We used a machine-learned model to estimate what the named method would give for every value below; these are not calculations or measurements. Some random noise has been added.

Based on estimated HSE06, the pair binding energy (energy of the isolated neutral defects minus that of the neutral pair) for bulk 2H-MoS2 with Nb at an interstitial site sitting right next to the Cu_Mo substitutional defect is estimated at about 5.7 eV.
With estimated HSE06, the pair stabilization energy (energy saved by combining two neutral defects into a neutral complex) for a complex of an interstitial Al atom and Pt substituting for Ge at nearest-neighbour separation in SiGe, ordered as zinc blende (the real alloy is random) is about 2.5 eV.
For the segregation energy (dopant energy at the best interface site minus that inside the semiconductor) for the W/Si(111) heterointerface hosting As substituting for Si (remark: an idealized interface), the estimated r2SCAN value is -0.6 eV.
For the segregation energy (negative when the best interface site is more stable than a site inside the semiconductor) of the S_i defect at the boundary between Ge(110) and a film of TaGe2 (remark: an idealized interface), estimated r2SCAN yields about -2.11 eV.
Our estimated HSE06 estimate of the neutral complex binding energy for substitutional Mo paired with the Fe_i defect at nearest-neighbour distance in silicon is 1.98 eV.
